| Formula | Theory | Remark | Hole barrier from the first layer into the second [eV] |
|---|---|---|---|
| interface of Y$_{0.5}$Bi$_{0.5}$ScO$_{3}$ with Ba$_{0.5}$Sr$_{0.5}$TiO$_{3}$, coherently strained to (001)-oriented Sr$_{0.5}$Ca$_{0.5}$Zr$_{0.5}$Ti$_{0.5}$O$_{3}$ | an ML model of a dielectric-dependent hybrid+SOC | this method failed a lab check | 0.65 |
| interface of LaSc$_{0.75}$In$_{0.25}$O$_{3}$ with KTa$_{0.25}$Nb$_{0.75}$O$_{3}$, coherently strained to (001)-oriented SrTiO$_{3}$ | an ML model of a dielectric-dependent hybrid+SOC | this method failed a lab check | 0.14 |
| Sr0.5Pb0.5TiO3/K0.5Na0.5TaO3 on SrTiO3(001) | an ML model of a dielectric-dependent hybrid+SOC | this method failed a lab check | 1.35 |
| La0.5Bi0.5ScO3/SrHfO3 on LaInO3(001) | an ML model of a dielectric-dependent hybrid+SOC | this method failed a lab check | 1.07 |
| interface of NaSbO$_{3}$ with Sr$_{0.5}$Pb$_{0.5}$HfO$_{3}$, coherently strained to (001)-oriented Ba$_{0.5}$Sr$_{0.5}$ZrO$_{3}$ | an ML model of a dielectric-dependent hybrid+SOC | this method failed a lab check | -1.04 |
| KNbO3/Sr0.5Ca0.5ZrO3 on KTaO3(001) | an ML model of a dielectric-dependent hybrid+SOC | this method failed a lab check | 0.48 |
| interface of Ca$_{0.5}$Pb$_{0.5}$TiO$_{3}$ with LaAlO$_{3}$, coherently strained to (001)-oriented Ca$_{0.5}$Pb$_{0.5}$Zr$_{0.5}$Ge$_{0.5}$O$_{3}$ | an ML model of a dielectric-dependent hybrid+SOC | this method failed a lab check | 1.24 |
| interface of β-LaInO$_{3}$ with β-Al$_{0.5}$Ga$_{1.5}$O$_{3}$, coherently strained to ($\bar{2}$01)-oriented β-Ga$_{2}$O$_{3}$ | an ML model of a dielectric-dependent hybrid+SOC | this method failed a lab check | 0.62 |
| interface of PbHf$_{0.5}$Sn$_{0.5}$O$_{3}$ with La$_{0.5}$Y$_{0.5}$Al$_{0.5}$Lu$_{0.5}$O$_{3}$, coherently strained to (001)-oriented SrTiO$_{3}$ | an ML model of a dielectric-dependent hybrid+SOC | this method failed a lab check | 0.45 |
| β-AlIn0.5Ga0.5O3/β-Al1.5Ga0.5O3 on β-Al0.5Ga1.5O3(010) | an ML model of a dielectric-dependent hybrid+SOC | this method failed a lab check | 0.14 |
| interface of β-Al$_{0.75}$In$_{0.5}$Ga$_{0.75}$O$_{3}$ with β-Al$_{0.75}$Ga$_{1.25}$O$_{3}$, coherently strained to (010)-oriented β-Al$_{0.25}$In$_{0.25}$Ga$_{1.5}$O$_{3}$ | an ML model of a dielectric-dependent hybrid+SOC | this method failed a lab check | 0.00 |
| interface of Y$_{0.5}$Bi$_{0.5}$Al$_{0.75}$Sc$_{0.25}$O$_{3}$ with K$_{0.5}$Ag$_{0.5}$Ta$_{0.25}$Nb$_{0.75}$O$_{3}$, coherently strained to (001)-oriented NaNbO$_{3}$ | an ML model of a dielectric-dependent hybrid+SOC | this method failed a lab check | 0.46 |
| interface of LaAl$_{0.25}$Sc$_{0.75}$O$_{3}$ with SrZr$_{0.75}$Sn$_{0.25}$O$_{3}$, coherently strained to (001)-oriented PbHfO$_{3}$ | an ML model of a dielectric-dependent hybrid+SOC | this method failed a lab check | 0.60 |
| interface of KTa$_{0.75}$Sb$_{0.25}$O$_{3}$ with NaSbO$_{3}$, coherently strained to (001)-oriented LSAT | an ML model of a dielectric-dependent hybrid+SOC | this method failed a lab check | 0.44 |
| CaSnO3/BaSnO3 on Ba0.5Pb0.5SnO3(001) | an ML model of a dielectric-dependent hybrid+SOC | this method failed a lab check | -0.13 |
| β-In2O3/β-Al1.25In0.25Ga0.5O3 on β-Al0.75In0.5Ga0.75O3(010) | an ML model of a dielectric-dependent hybrid+SOC | this method failed a lab check | 0.33 |
| interface of Sr$_{0.5}$Pb$_{0.5}$Zr$_{0.75}$Ti$_{0.25}$O$_{3}$ with K$_{0.5}$Ag$_{0.5}$TaO$_{3}$, coherently strained to (001)-oriented K$_{0.5}$Ag$_{0.5}$TaO$_{3}$ | an ML model of a dielectric-dependent hybrid+SOC | this method failed a lab check | 0.82 |
| interface of KTa$_{0.75}$Nb$_{0.25}$O$_{3}$ with LaAl$_{0.75}$Y$_{0.25}$O$_{3}$, coherently strained to (001)-oriented Ba$_{0.5}$Pb$_{0.5}$TiO$_{3}$ | an ML model of a dielectric-dependent hybrid+SOC | this method failed a lab check | -0.09 |
| interface of La$_{0.5}$Y$_{0.5}$ScO$_{3}$ with NaTa$_{0.5}$Sb$_{0.5}$O$_{3}$, coherently strained to (001)-oriented NaTa$_{0.75}$Sb$_{0.25}$O$_{3}$ | an ML model of a dielectric-dependent hybrid+SOC | this method failed a lab check | 0.77 |
| interface of β-Al$_{0.75}$Ga$_{1.25}$O$_{3}$ with β-Al$_{1.25}$In$_{0.5}$Ga$_{0.25}$O$_{3}$, coherently strained to ($\bar{2}$01)-oriented β-AlGaO$_{3}$ | an ML model of a dielectric-dependent hybrid+SOC | this method failed a lab check | -0.32 |
| β-Al1.25In0.5Ga0.25O3/β-Al0.75In0.25GaO3 on β-Ga2O3(010) | an ML model of a dielectric-dependent hybrid+SOC | this method failed a lab check | -0.16 |
| interface of KNbO$_{3}$ with Ba$_{0.5}$Sr$_{0.5}$Hf$_{0.25}$Ti$_{0.75}$O$_{3}$, coherently strained to (001)-oriented PbSn$_{0.5}$Ti$_{0.5}$O$_{3}$ | an ML model of a dielectric-dependent hybrid+SOC | this method failed a lab check | 0.05 |
| interface of Sr$_{0.5}$Ca$_{0.5}$TiO$_{3}$ with SrSnO$_{3}$, coherently strained to (001)-oriented SrHf$_{0.5}$Sn$_{0.5}$O$_{3}$ | an ML model of a dielectric-dependent hybrid+SOC | this method failed a lab check | 0.97 |
| interface of β-Al$_{0.25}$In$_{0.25}$Ga$_{1.5}$O$_{3}$ with β-AlGaO$_{3}$, coherently strained to ($\bar{2}$01)-oriented β-In$_{0.25}$Ga$_{1.75}$O$_{3}$ | an ML model of a dielectric-dependent hybrid+SOC | this method failed a lab check | 0.22 |